Machine-learning estimates, not calculations

MgPd(110) deposited on Cu₂SnTe₃(121) was studied in ML-estimated r²SCAN+rVV10, where its work of separation equals 1.4 J/m².
Within ML-estimated r²SCAN+rVV10, ZnSe(110) deposited on NaTmS₂(10-14) is found to have a work of separation of 0.51 J/m².
Within ML-estimated r²SCAN+rVV10, V₃Si(111) deposited on SrSn₂As₂(0001) is found to have a work of separation of 2 J/m².
Within ML-estimated r²SCAN+rVV10, Pd₃Sn(100) deposited on Gd₃BiO₃(100) (remark: this method failed a lab check: work of separation) is found to have a work of separation of 2.43 J/m².